Q: What does an ML model of the study of a defect (r2SCAN+rVV10, against HSE06's band edges) give for the point defect Sb_Te in copper aluminum telluride CuAlTe2 [#122] (remark: further charges may be stable)?
A: The defect formation energy (DFE) with EF at the center of the band gap, under defect-favoring growth conditions is 0.36 eV.

Task: estimate the ML-r2SCAN+rVV10 with HSE06 band edges result for the point defect Se_N in BN [#194] (under the most favorable growth conditions for the defect) (remark: further charges may be stable).
Answer: formation energy with the Fermi level at midgap 4.00 eV

Task: estimate the ML model of the study of a defect (r2SCAN, against HSE06's band edges, with one trapped carrier's self-interaction removed) result for the point defect Pt_i in Sc2Si2O7 [#14] (remark: further charges may be stable).
Answer: defect formation energy (DFE) with EF at the center of the band gap, under defect-favoring growth conditions 4.78 eV

Task: estimate the ML-r2SCAN with HSE06 band edges result for O vacancy in Hf2In2Sn3O13 [C2/c] (in the growth that favours it most) (remark: further charges may be stable).
Answer: formation energy with the Fermi level at midgap -0.03 eV

Task: estimate the ML model of the study of a defect (r2SCAN, against HSE06's band edges, with one trapped carrier's self-interaction removed) result for the point defect Cu_i in Li2BC2N [#186] (remark: further charges may be stable).
Answer: defect formation energy (DFE) with EF at the center of the band gap, under defect-favoring growth conditions 4.71 eV

Q: What does ML-r2SCAN with HSE06 band edges give for the point defect O_i in yttrium bismuth chromium oxide YBiCr2O6 [#146] (under the most favorable growth conditions for the defect) (remark: further charges may be stable)?
A: The formation energy with the Fermi level at midgap is 1.67 eV.

Task: estimate the ML-r2SCAN with HSE06 band edges result for C on S's site in Sc2S3 [Fddd] (in the growth that favours it most) (remark: further charges may be stable).
Answer: formation energy with the Fermi level at midgap 3.22 eV

Task: estimate the ML-r2SCAN+rVV10 with HSE06 band edges result for Cd vacancy in Hg2Cd2ZnS5 [I-4m2] (in the growth that favours it most) (remark: further charges may be stable).
Answer: formation energy with the Fermi level at midgap 1.71 eV

Q: What does ML-r2SCAN with HSE06 band edges give for the point defect Li_Mg in magnesium vanadium oxide MgV2O6 [#12] (under the most favorable growth conditions for the defect) (remark: further charges may be stable)?
A: The formation energy with the Fermi level at midgap is 0.91 eV.

Task: estimate the ML-r2SCAN with HSE06 band edges result for the point defect Al_Zr in strontium zirconium oxide Sr6ZrO8 [#225] (under the most favorable growth conditions for the defect) (remark: further charges may be stable).
Answer: formation energy with the Fermi level at midgap 1.26 eV

Task: estimate the ML-r2SCAN with HSE06 band edges result for Lu on O's site in RbNaLu2O4 [P63/mmc] (in the growth that favours it most) (remark: further charges may be stable).
Answer: formation energy with the Fermi level at midgap 5.17 eV

Q: What does ML-r2SCAN with HSE06 band edges give for the point defect Ho_i in M-type HoTaO4 (under the most favorable growth conditions for the defect) (remark: further charges may be stable)?
A: The formation energy with the Fermi level at midgap is 2.48 eV.

Q: What does ML-r2SCAN with HSE06 band edges give for the point defect Ge_Al in copper aluminum oxide CuAlO2 [#194] (under the most favorable growth conditions for the defect) (remark: further charges may be stable)?
A: The formation energy with the Fermi level at midgap is 1.64 eV.

Task: estimate the ML-r2SCAN with HSE06 band edges result for the point defect H_i in strontium rhodium niobium oxide Sr4RhNbO8 [#65] (under the most favorable growth conditions for the defect) (remark: further charges may be stable).
Answer: formation energy with the Fermi level at midgap 1.20 eV

Task: estimate the ML-r2SCAN with HSE06 band edges result for Cl on O's site in Ba3Y2O6 [I4/mmm] (in the growth that favours it most) (remark: further charges may be stable).
Answer: formation energy with the Fermi level at midgap 0.03 eV

Task: estimate the ML-r2SCAN with HSE06 band edges result for the point defect Y_Sr in scheelite-type SrZnF4 (under the most favorable growth conditions for the defect) (remark: further charges may be stable).
Answer: formation energy with the Fermi level at midgap -1.09 eV

Q: What does ML-r2SCAN with HSE06 band edges give for the point defect O_F in ordered Ca0.5Sr0.5AgTeF [#99] (under the most favorable growth conditions for the defect) (remark: further charges may be stable)?
A: The formation energy with the Fermi level at midgap is -0.22 eV.

Q: What does ML-r2SCAN+rVV10 with HSE06 band edges give for Li on Mg's site in MgSe [F-43m] (in the growth that favours it most) (remark: further charges may be stable)?
A: The formation energy with the Fermi level at midgap is 0.31 eV.

Task: estimate the ML-r2SCAN with HSE06 band edges result for Tb vacancy in TbSb2O4Cl [P4/mmm] (in the growth that favours it most) (remark: further charges may be stable).
Answer: formation energy with the Fermi level at midgap 4.57 eV

Task: estimate the ML-r2SCAN+rVV10 with HSE06 band edges result for the point defect F_Se in SiSe2 [#14] (under the most favorable growth conditions for the defect) (remark: further charges may be stable).
Answer: formation energy with the Fermi level at midgap 1.66 eV

Q: What does an ML model of the study of a defect (r2SCAN+rVV10, against HSE06's band edges) give for As on Se's site in MgCdSe2 [Pmn21] (remark: further charges may be stable)?
A: The defect formation energy (DFE) with EF at the center of the band gap, under defect-favoring growth conditions is 1.17 eV.

Q: What does ML-r2SCAN with HSE06 band edges give for the point defect Zr_O in Li2Al7O2N6F [#29] (under the most favorable growth conditions for the defect) (remark: further charges may be stable)?
A: The formation energy with the Fermi level at midgap is 4.04 eV.

Q: What does ML-r2SCAN with HSE06 band edges give for the point defect V_O in strontium tin tantalum oxide Sr6SnTa4O18 [#166] (under the most favorable growth conditions for the defect) (remark: further charges may be stable)?
A: The formation energy with the Fermi level at midgap is 0.62 eV.

Q: What does ML-r2SCAN+rVV10 with HSE06 band edges give for interstitial Be in Zn2BeTe3 [Cmc21] (in the growth that favours it most) (remark: further charges may be stable)?
A: The formation energy with the Fermi level at midgap is 3.07 eV.